Estimates for ideal, clean interfaces

Within ML-r2SCAN+rVV10, P63/mmc InGaO3(0001) on Pbcn MgNb2O6(100) is found to have a work of separation of 0.93 J/m².
Within ML-r2SCAN+rVV10, the SiC(110) (F-43m)/hexagonal NaO(10-10) interface is found to have a work of separation of 1.99 J/m².
Fm-3m NiSi2(111) on Cmce Ga(001) was studied in ML-r2SCAN+rVV10, where its work of separation equals 1.51 J/m².
Within ML-r2SCAN+rVV10, Bi(0001) on LaGaO3(100) (orthorhombic perovskite structure) (remark: this method failed a lab check: a work of adhesion's change between two substrates) is found to have a work of separation of 0.45 J/m².
Within ML-r2SCAN+rVV10, the orthorhombic KAuO2(010)/tetragonal BaO2(001) interface is found to have a work of separation of 0.24 J/m².
the rhombohedral Ti5Al2C3(0001)/AlB2-type ThNi2(0001) interface was studied in ML-r2SCAN+rVV10, where its work of separation equals 4.7 J/m².
the hexagonal LaGa2(10-12)/antifluorite Rh2P(100) interface was studied in ML-r2SCAN+rVV10, where its work of separation equals 3.67 J/m².
the Heusler Co2MnSn(100)/C15 MgCu2(111) interface was studied in ML-r2SCAN+rVV10, where its work of separation equals 3.53 J/m².